These calculated values have been blurred a little, so none is exact

approximate HSE06 predicts that the F_N-Mg_Ga complex in wurtzite GaN [P63mc] has a neutral complex dissociation energy of 3.7 eV.
approximate HSE06 gives one Si atom in place of a host Hf atom in the first coordination shell of the Si_Hf substitutional defect in polar orthorhombic HfO2 [Pca21] a binding energy at E_F = the conduction band's bottom of -0.27 eV.
approximate HSE06 gives substitutional Sn on the Zn site next to one H atom in an interstitial position in wurtzite ZnO a binding energy (positive if they attract) (Fermi level at the conduction band's bottom) of 0.81 eV.
approximate HSE06 gives the nearest-neighbour pair of an interstitial Cu atom and Zn at a site normally held by Si in silicon a binding energy, neutral complex from neutral partners of 1.72 eV.
approximate HSE06 gives a complex of substitutional Be on the Al sublattice and a V_Al vacancy in wurtzite AlN [P63mc] (remark: Be_Al–v_Al can rearrange into a lower defect; v_Al can rearrange into a lower defect) a fixed-charge binding energy for Be_Al(0) + v_Al(0) → Be_Al–v_Al(0) of 1.06 eV.
approximate HSE06 predicts that a nearest-neighbor pair of a fluorine atom at an interstitial site and a nitrogen atom occupying an oxygen site in bixbyite In2O3 (remark: N_O–F_i(+4) can rearrange into a lower defect; N_O–F_i(+4) may not be converged; N_O–F_i can rearrange into a lower defect; F_i can rearrange into a lower defect) has a complex binding energy for total charge +4 of 0.6 eV.
approximate HSE06 predicts that a nearest-neighbor pair of a vacant Ga site and Be replacing a Ga atom in zinc-blende GaAs (remark: Be_Ga–v_Ga can rearrange into a lower defect; v_Ga can rearrange into a lower defect) has a fixed-charge binding energy for Be_Ga(-1) + v_Ga(0) → Be_Ga–v_Ga(-1) of -0.38 eV.
approximate HSE06 gives an extra, interstitial H atom paired with a H atom at an interstitial site in bixbyite Sc2O3 a binding energy (positive if they attract) (Fermi level at mid-gap) of -0.04 eV.
approximate HSE06 gives a complex of the B-on-Si substitution and a single B atom replacing Si at nearest-neighbour separation in 4H-SiC a binding energy for E_F pinned at the conduction band's bottom of -0.25 eV.
approximate HSE06 predicts that an empty B lattice site and one C atom in place of a host N atom on neighbouring sites in h-BN [P63/mmc] (remark: C_N–v_B(-3) may not be converged; C_N–v_B can rearrange into a lower defect; v_B can rearrange into a lower defect) has an energy lowering upon pairing, C_N(-1) + v_B(-2) → C_N–v_B(-3) of -0.91 eV.
approximate HSE06 predicts that Al on Ge's site next to a vacancy of O in argutite (GeO2) has a binding energy (positive if they attract) (Fermi level at the valence band's top) of 0.73 eV.
approximate HSE06 predicts that a single Nb atom replacing W paired with N occupying one S site at nearest-neighbour distance in 2H-WS2 [P63/mmc] has a defect-pair binding energy for N_S(0) + Nb_W(-1) + h⁺ → N_S–Nb_W(0) of 0 eV.